Estimates, from a fitted model

Columns: ML-estimated band gap energy [eV]; ML-estimated volume per atom [Å³]
Na6GeSeO8 is 4.0, 12.73
TiSnTe6 is 0.39, 29.9
HoCuSTe is 1.5, 23.5
Gd0.4Yb1.6O3 is 4.6, 14.19
P42/mbc Co(SbS2)2 is 1.1, 22.0
CuAs1.4P0.6O4 is 2.6, 13.96
Tl0.98Cs0.02Hg5Cl11 is 3.7, 27.9
GeSe0.5O0.5 is 1.6, 20.6